ML estimates for known or invented materials.

ML-r²SCAN+rVV10 with HSE06 band edges run on UY3K3S8 (space group R-3m, No. 166), N dopant on a S site, in the growth that favours it most (remark: further charges may be stable) finished: formation energy with the Fermi level at midgap = 1.79 eV
ML-r²SCAN+rVV10 run on a-C63B21Hf16 (mass density 2.628 g cm⁻³) (remark: a learned potential made the glass) finished: modulus of elasticity in tension = 309 GPa
ML-r²SCAN+rVV10 with HSE06 band edges run on Fm-3m VN(100) on R3c LiTaO3(11-20) (remark: this method failed a lab check) finished: n-type SBH = 1.06 eV
ML-DFT-r2SCAN run on a-Sr0.48Si0.36Al0.16OxNy (N/(N+O) = 0.35) (remark: a learned potential made the glass) finished: E_form = -2.44 eV per atom
ML-DFT-r2SCAN run on Zr48GeSi15 (space group P-6m2, No. 187) finished: formation energy = -0.52 eV per atom
ML-r²SCAN+rVV10 with HSE06 band edges run on 1L MoSSe (Se side down)/NiTe2 (remark: this method failed a lab check) finished: n-type SBH = 0.96 eV
ML-r²SCAN+rVV10 run on 1L α-In2Se3 (octahedral In down)/Al(110) finished: energy per unit area to separate the interface into unrelaxed slabs = 1.70 J/m²
ML-r²SCAN+rVV10 run on double-layer Ca3Cu2S4I2 (remark: this method failed a lab check) finished: work of adhesion = 0.280 J/m²
ML-DFT-r2SCAN run on Mn5NbTi4 (space group P4/mmm, No. 123) finished: estimated electronic band gap = 0.00 eV
ML-DFT-r2SCAN run on HfC on top of Si(001), with segregated In finished: specific interfacial energy = 1.38 J/m²
ML-r²SCAN+rVV10 run on BaO-terminated BaZrO3(001) (cubic perovskite type) covered by Pb(001) (remark: this method failed a lab check) finished: interfacial work of separation = 0.44 J/m²
ML-DFT-r2SCAN run on a-SiO2/a-HfO2 interface with Ba–Pm oxide interlayer (cation ratio 50:50) (remark: a learned potential made the glass; this method failed a lab check; the HfO2 is largely crystalline) finished: shift in threshold voltage = -1.023 V
ML-DFT-r2SCAN run on Pt5Sn5Ba2 (space group P3m1, No. 156) finished: formation energy = -0.73 eV per atom
ML-DFT-r2SCAN run on InPaO4 (space group P2/c) finished: isotopically pure average lattice thermal conductivity at room temperature (r2SCAN, BTE) = 8.4 W/m·K
ML-DFT-r2SCAN run on Al2SbP (space group I-42d, No. 122), temperature: 300 finished: isotopically pure average lattice thermal conductivity at room temperature (r2SCAN, BTE) = 35 W/m·K
ML-r²SCAN+rVV10 run on Fm-3m NaBr(100) on I-42d CuInSe2(101) (remark: this method failed a lab check) finished: interfacial work of separation = 0.21 J/m²